Calculated results with some random noise added

Crystal; Space group; Case; Functional; Remark; Result
α-Al2O3; -; Mg–Ti defect pair (Mg_Al–Ti_Al); approximate DFT-HSE06; -; complex binding energy (positive = bound) for (Mg_Al–Ti_Al) (q = -2) from Mg_Al (q = -1) + Ti_Al (q = -1) -0.65 eV
β-Si3N4; P63/m, no. 176; P–Si defect pair (P_Si–Si_N); approximate DFT-HSE06; "P_Si–Si_N(+2) can rearrange into a lower defect; the host may rearrange around P_Si–Si_N(+2); P_Si–Si_N can rearrange into a lower defect"; complex binding energy (positive = bound) for EF at the VBM 0.24 eV
YOF; R-3m; Sc migration by the vacancy mechanism, rhombohedral, on Y's site, paired with a vacancy of Y, charge -3; approximate DFT-r2SCAN; -; barrier to migration along the (0 0 1) plane 3.11 eV
bixbyite In2O3; Ia-3; N on O's site next to a vacancy of In; approximate DFT-HSE06; -; complex binding energy (positive = bound) for neutral defects 3.42 eV
zinc blende SiGe; -; As–Ga defect pair (As_Si–Ga_Si), alloy with ordered site occupancy; approximate DFT-HSE06; As_Si–Ga_Si(0) can rearrange into a lower defect; complex binding energy (positive = bound) for neutral defects 1.53 eV
monoclinic ZrO2; -; Si–F defect pair (Si_Zr–F_i); approximate DFT-HSE06; "Si_Zr–F_i can rearrange into a lower defect; F_i can rearrange into a lower defect"; complex binding energy (positive = bound) for (Si_Zr–F_i) (q = -1) from Si_Zr (q = 0) + F_i (q = -1) 0.88 eV
2H-WSe2; -; N–Re defect pair (N_Se–Re_W); approximate DFT-HSE06; at or just beyond a band edge in HSE06; (0/−) charge transition level above the VBM 1.21 eV
ZnGaInO4; P2/m, no. 10; interstitial Sb diffusion, ordered crystalline, +3 charge state; approximate DFT-r2SCAN; In r2SCAN a form with the displaced host atom further from the guest, or the host further rearranged, lies up to 0.3 eV below the lowest compact form; migration barrier Em in the [0 1 0] direction 1.61 eV
4H-SiC; P63mc; Cl on C's site next to P on Si's site; approximate DFT-HSE06; -; (0/−) charge transition level above the VBM 2.53 eV
ZrHfO4; Pc, no. 7; C–Y defect pair (C_O–Y_Hf), alloy with ordered site occupancy; approximate DFT-HSE06; "the host may rearrange around C_O–Y_Hf(+3); the host may rearrange around C_O(+4)"; complex binding energy (positive = bound) for EF at midgap 0.57 eV
wurtzite GaN; P63mc; In on Ga's site next to P on N's site; approximate DFT-HSE06; -; complex binding energy (positive = bound) for (In_Ga–P_N) (q = +2) from In_Ga (q = 0) + P_N (q = +1) + h⁺ -0.36 eV
monoclinic HfO2; P21/c; Nb on Hf's site next to Si on Hf's site; approximate DFT-HSE06; -; complex binding energy (positive = bound) for neutral defects 0.1 eV
hexagonal BN; -; C–C defect pair (C_B–C_B); approximate DFT-HSE06; -; complex binding energy (positive = bound) for (C_B–C_B) (q = +1) from C_B (q = 0) + C_B (q = +1) -0.13 eV
AlN; -; Sc–vacancy defect pair (Sc_Al–V_N); approximate DFT-HSE06; -; (2+/+) charge transition level above the VBM 1.24 eV
rutile GeO2; -; Si–vacancy defect pair (Si_Ge–V_O); approximate DFT-HSE06; -; complex binding energy (positive = bound) for (Si_Ge–V_O) (q = 0) from Si_Ge (q = 0) + V_O (q = 0) 0.17 eV
InGaAs2; P-4m2; H migration by the interstitial mechanism, ordered zinc-blende, charge +1; approximate DFT-r2SCAN; -; migration barrier Em in the [0 1 0] direction 0.89 eV
zinc-blende GaP; F-43m; N on P's site next to a vacancy of P; approximate DFT-HSE06; "N_P–v_P can rearrange into a lower defect; v_P can rearrange into a lower defect"; complex binding energy (positive = bound) for EF at midgap 0.17 eV
Ge; -; vacancy–F defect pair (V_Ge–F_i); approximate DFT-HSE06; -; (2−/3−) charge transition level above the VBM 1.11 eV
zinc-blende InP; F-43m; Se on P's site next to a vacancy of In; approximate DFT-HSE06; "Se_P–v_In can rearrange into a lower defect; v_In(0) can rearrange into a lower defect; the host may rearrange around v_In(0); v_In can rearrange into a lower defect"; complex binding energy (positive = bound) for neutral defects 1.79 eV
α-SnO; -; Y–H defect pair (Y_Sn–H_i); approximate DFT-HSE06; -; complex binding energy (positive = bound) for (Y_Sn–H_i) (q = 0) from Y_Sn (q = +1) + H_i (q = +1) + 2 e⁻ 1.6 eV
rutile SnO2; P42/mnm; Zn on Sn's site next to Zn on Sn's site; approximate DFT-HSE06; Zn_Sn–Zn_Sn(-4) may not be converged; complex binding energy (positive = bound) for (Zn_Sn–Zn_Sn) (q = -4) from Zn_Sn (q = -2) + Zn_Sn (q = -2) -1.44 eV
rhombohedral perovskite AlLaO3; -; Ca–vacancy defect pair (Ca_La–V_La); approximate DFT-HSE06; "the host may rearrange around Ca_La–v_La(+1); a lower state of Ca_La–v_La(+1) may be missing; the host may rearrange around Ca_La–v_La(0)"; (+/0) charge transition level above the VBM 0.36 eV
α-quartz SiO2; P3221; S on O's site next to a vacancy of O; approximate DFT-HSE06; "S_O–v_O(-2) has rearranged away from the named sites; the host may rearrange around S_O–v_O(-2)"; complex binding energy (positive = bound) for (S_O–V_O) (q = -2) from S_O (q = 0) + V_O (q = -1) + e⁻ 0.66 eV
C; Fd-3m, no. 227; interstitial Sn diffusion, diamond-cubic, neutral, unpaired electrons: 2; approximate DFT-r2SCAN; "If the spin changes on the way, to 0 unpaired electrons, the barrier in r2SCAN could be as low as 5.76 eV; If the spin changes on the way, to 0 unpaired electrons, the barrier in HSE06 could be as low as 5.79 eV; In r2SCAN, in the smaller cell, this record's own spin lies at only 5.92 eV at the highest saddle of the path with 0 unpaired electrons"; 3D migration barrier 7.05 eV
ZnO; -; Li–Na defect pair (Li_Zn–Na_Zn); approximate DFT-HSE06; -; (−/2−) charge transition level below the CBM 1.52 eV
molybdenite (MoS2); P63/mmc, no. 194; C–Ta defect pair (C_S–Ta_Mo); approximate DFT-HSE06; -; (−/2−) charge transition level below the CBM 0.22 eV
β-Ga2O3; C2/m; Al on Ga's site next to N on O's site; approximate DFT-HSE06; -; complex binding energy (positive = bound) for neutral defects -0.04 eV
BeO; P63mc, no. 186; interstitial Ge diffusion, wurtzite, neutral; approximate DFT-r2SCAN; -; barrier to migration along the (0 0 1) plane 1.11 eV
cubic BAs; -; Si–Si defect pair (Si_B–Si_B); approximate DFT-HSE06; -; (2+/+) charge transition level above the VBM 0.98 eV
C-type Y2O3; -; Si–O defect pair (Si_Y–O_i); approximate DFT-HSE06; the host may rearrange around Si_Y–O_i(0); complex binding energy (positive = bound) for neutral defects 3.32 eV
Sc2O3; Ia-3; Pd migration by the interstitial mechanism, bixbyite, charge +2, unpaired electrons: 2; approximate DFT-r2SCAN; "If the spin changes on the way, to 0 unpaired electrons, the barrier in r2SCAN could be as low as 1.37 eV; If the spin changes on the way, to 0 unpaired electrons, the barrier in HSE06 could be as low as 1.28 eV"; 3D migration barrier 2.06 eV
Si; -; In–P defect pair (In_Si–P_Si); approximate DFT-HSE06; -; complex binding energy (positive = bound) for neutral defects 1.74 eV